Formula & Space group & System & Method & Remark & Result \\
\hline
NiHf7O16 & C2/c, no. 15 & - & ML-DFT (r2SCAN) & - & static dielectric constant 22.0 \\
Gd3HfIn3MoO14 & Cm, no. 8 & - & ML-DFT (r2SCAN) & without LO-TO splitting & highest-frequency Γ mode without LO–TO splitting 789 cm⁻¹ \\
neptunium tetrafluoride & C2/c, no. 15 & - & ML-DFT (r2SCAN) & - & effective mass of electrons 15.6 m_e \\
InGaO3(0001) [P63/mmc]/Bi2Te2Se(0001) [R-3m] junction & - & - & ML-r2SCAN+rVV10 & this method failed a lab check & work of separation per unit area 0.27 J m-2 \\
SrSn(010) [Cmcm]/PbS(100) [Fm-3m] junction & - & - & ML-r2SCAN+rVV10 & this method failed a lab check & work of separation per unit area 0.77 J m-2 \\
TaMnVSbPtO11 & C2, no. 5 & - & ML-r2SCAN+U & - & E_f -1.99 eV atom⁻¹ \\
VSi2/AlGaAs2(001) & - & - & ML-DFT (r2SCAN) & - & interface energy 1.73 J m-2 \\
Sr6SiO8 & Cc, no. 9 & - & ML-HSE06 with spin-orbit coupling where it matters, over all directions & - & effective mass of electrons 0.48 m_e \\
In2O3–WO3–SnO2–ZnO glass (22.7 mol% In2O3, 38 mol% WO3, 20.9 mol% SnO2, 18.4 mol% ZnO) & - & - & ML-r2SCAN+rVV10 & a learned potential made the glass & energy of formation ΔEf -1.95 eV atom⁻¹ \\
Sc2In2Ga5O11 & P-1, no. 2 & - & ML-DFT (r2SCAN) & - & compression modulus 78 GPa \\
Ba2PCl(0001) [R-3m] covered by BaWO4(001) [I41/a], lattice match 2 & - & - & ML-r2SCAN+rVV10 with HSE06 band edges & - & VBO (BaWO4 − Ba2PCl) -4.35 eV \\
Zr4BN2 & C2/m, no. 12 & - & ML-r2SCAN+rVV10 & - & compression modulus 187 GPa \\
Al15Ge16WO48 & P312, no. 149 & at 300 kelvin & ML-DFT (r2SCAN) & - & lattice thermal conductivity κl in the absence of isotopic disorder 18.2 W/(m K) \\
La3ScGa3SiAg4 & P312 & - & ML-r2SCAN, from the Fermi surface & - & direction-averaged plasma frequency 2.48 eV \\
LiTaCo2 & Fm-3m, no. 225 & - & ML-DFT (r2SCAN) & - & plasma energy 3.31 eV \\
Tl3Zn5H5Br11N3 & P4/n, no. 85 & - & ML-r2SCAN+rVV10 & - & hole effective mass mp* 2.80 m_e \\